# A fitted model's guesses for known or invented materials (not first-principles results)

Calculations on triclinic P₁₈F₁₆ (P1̄) with ML-HSE06 yield an estimated band gap of 2.45 eV.

With ML-r2SCAN, we obtain for hexagonal Hf₅MnSb₃ (P6₃/mcm) (remark: without LO-TO splitting) a top optical phonon of 243 cm⁻¹.

Calculations on amorphous Si82Cr18 oxynitride with 72% N with ML-r²SCAN with HSE06's shift (remark: a learned potential made the glass; this method failed a lab check) yield an estimated Tauc gap of 3.63 eV.

Calculations on Ta3Sn on AlN(10-10) with ML-r²SCAN with HSE06 band edges (remark: this method failed a lab check) yield an electron barrier of 2.61 eV.